## Tl2HgBe2F8 (No. 147)
ML-r2SCAN+rVV10 results
m_h*: 4.4 m₀

## BaMg5N4 (P2/c), at 300 K
ML-r2SCAN results
isotopically pure lattice thermal conductivity: 3.7 W m⁻¹ K⁻¹

## K2CO3 (No. 15), Sb at the O position
ML-r2SCAN with HSE06 band edges results
remark: further charges may be stable
(−1/0) CTL above the VBM: 3.53 eV

## CsNiUS3 (No. 63)
ML-HSE06 results
estimated energy gap: 1.31 eV